Mg2Zn [Fddd], (101) surface by ML-DFT-r2SCAN -> work function 3.83 eV
tetragonal SrAg2Pd2 [I4/mmm], one palladium and one silver atom with their lattice sites swapped, charge: 0 by ML-DFT-r2SCAN -> antisite pair formation energy (nearby sites) 0.30 eV
largely disordered TlPt deposited on a-ZrO2, interfacial oxygen 7 nm⁻² by ML-DFT-r2SCAN (remark: a learned potential made the glass) -> unrelaxed work of separation 2.31 J/m^2
IrSr on amorphous Al2O3 by ML-DFT-r2SCAN (remark: a learned potential made the glass) -> unrelaxed work of separation 1.94 J/m^2